Machine-learning estimates, not calculations

{"compound": "HfO2", "space_group": "Pca21", "system": "tin atom occupying a hafnium site next to a vacant oxygen site", "method": "estimated HSE06", "binding energy for all-neutral constituents [eV]": 1.54}